Estimates from a network trained on simulations for possibly hypothetical materials (not simulated directly)

At the ML-r2SCAN+rVV10 level, InPo2S [P-3c1] shows a formation energy of -0.2 eV per atom.